ML estimates for materials that may not exist (not first-principles results).

Formula; Space group; Case; Method; Remark; Result
Cu2AsSiTeS3; Cm; at 300 K; ML-r²SCAN; -; isotopically pure κ_ph 3.04 W/m·K
ordered Ga0.8Al0.2Sb; No. 160; magnesium dopant on an aluminum site (Mg_Al); ML-DD-RSH-CAM; further charges may be stable; trap level E_t − E_v (0/-) 0.00 eV
Ge in Co at 550 K; -; -; ML-r²SCAN; -; GB segregation free energy -0.33 eV
BiGaTe3; No. 4; hydrogen at an interstitial site (H_i); an ML model of the study of a defect (r2SCAN+rVV10, against HSE06's band edges); further charges may be stable; energy of formation of the defect with the Fermi energy at the gap centre, in the growth limit that favours it 1.36 eV
CuGa3As2Se2; No. 115; -; ML-r²SCAN; -; r2SCAN-BTE orientationally averaged lattice thermal conductivity at room temperature in the isotopically pure limit 10.9 W/m·K
Cs2PbPdI5; No. 123; -; ML-r²SCAN; -; bulk modulus K 15.5 GPa
Al (111) contact on Ba2TiSi2O8 (100); -; -; ML-r2SCAN+rVV10 with HSE06 band edges; this method failed a lab check; Schottky barrier to the conduction band 0.92 eV
Mo; Im-3m; dilute Si solute; ML-r²SCAN; -; enthalpy of dissolution of the solute from its elemental form -0.54 eV
RbAg(BF4)2; No. 148; -; ML-HSE06; -; estimated electronic band gap 6.14 eV
SrAl2Te4; C2/c; -; ML-HSEsol; without LO-TO splitting; maximum zone-center phonon frequency (no LO-TO splitting) 380 cm-1
InPdSi2; No. 31; -; ML-r²SCAN; -; heat of formation -0.17 eV/atom
Y2Hf2O5Se2; No. 139; tungsten dopant on a hafnium site (W_Hf); ML-DD-RSH-CAM; further charges may be stable; trap level E_t − E_v (0/-) 2.73 eV